Approximate values: calculated results with some random noise added.

Q: What is the approximate r2SCAN work of adhesion Wad for rigid separation for a film of Ni3Ru on a-SiO2 (remark: a learned potential made the glass)? A: about 1.02 J m⁻².
For the Cu_i-La_Al associate in α-aluminum oxide (remark: the host may rearrange around La_Al–Cu_i(-1)), the (−1/+1) thermodynamic transition level above the valence band edge at the approximate r2SCAN level of theory is 5.87 eV.
For the Hf_Al-Ge_Al associate in corundum (aluminum oxide) (remark: some electrons of Ge_Al–Hf_Al(-4) may be the host's own; Ge_Al–Hf_Al(-4) may not be converged; the host may rearrange around Ge_Al–Hf_Al(-4); some electrons of Ge_Al(-3) may be the host's own; some electrons of Hf_Al(-2) may be the host's own), we find the approximate HSE06 pairing energy (EF at the CBM, positive if bound) to be 1.39 eV.
Method: approximate r2SCAN; property: E_seg (from bulk Ge); structure: P substituting for Ge or Si at the Ge/Si(111) heterointerface (1.95 x 10^14 cm^-2); value: about -0.30 eV.
The GB segregation energy at the energetically preferred site for Pd with Si in solid solution (400 K), according to approximate r2SCAN, is -2.0 eV.
We consider the Hf_Zr-C_O associate in m-zirconium dioxide, for which the approximate r2SCAN metastable (−1/0) thermodynamic transition level above the valence band edge is about 2.20 eV.
Going by approximate r2SCAN+rVV10 with HSE06 band edges, the Schottky barrier height for electrons for hexagonal Zr(0001) on top of orthorhombic LaGaO3(110) (remark: this method failed a lab check: a barrier's change between two metals on one substrate) should be 1.48 eV.
